Surrogate-model predictions

| compound | system | theory | neutral binding energy [eV] |
|---|---|---|---|
| w-AlN | Sc on the Al sublattice as a nearest neighbour of one Ni atom in an interstitial position | surrogate HSE06 | 0.33 |